Properties predicted by machine learning (not simulated directly).

Ga5Ir2Sc5 (Immm)
functional: ML-r²SCAN
electron-phonon resistivity at 300 K: 78 μΩ-cm

Ta4ScC4 (I4/m)
functional: ML-PBEsol
electron-phonon resistivity at 300 K: 19.9 μΩ-cm

CrSe4 (P4/mcc)
functional: ML-PBEsol+SOC
electron-phonon resistivity at 300 K: 84 μΩ-cm

CeNi2As2 (I4/mmm)
functional: ML-r²SCAN
electron-phonon resistivity at 300 K: 50 μΩ-cm

Pt2Ta5Se8O6 (P-62m)
functional: ML-PBEsol+SOC
electron-phonon resistivity at 300 K: 85 μΩ-cm

CrMn2S3 (C2/c)
functional: ML-r²SCAN
electron-phonon resistivity at 300 K: 91 μΩ-cm

ZrYTe2 (R-3m)
functional: ML-PBEsol
electron-phonon resistivity at 300 K: 58 μΩ-cm

Ge2S (P6_3/mmc)
functional: ML-PBEsol+SOC
electron-phonon resistivity at 300 K: 53 μΩ-cm

SiTi3N4 (Pm-3m)
functional: ML-PBEsol
electron-phonon resistivity at 300 K: 25.8 μΩ-cm

La16In12Cu3Si2Ag4 (P4/mmm)
functional: ML-r²SCAN
electron-phonon resistivity at 300 K: 117 μΩ-cm

YLa5Se4 (Immm)
functional: ML-r²SCAN
electron-phonon resistivity at 300 K: 49 μΩ-cm

Al3CoDy3Ge2 (P2_12_12_1)
functional: ML-r²SCAN
electron-phonon resistivity at 300 K: 59 μΩ-cm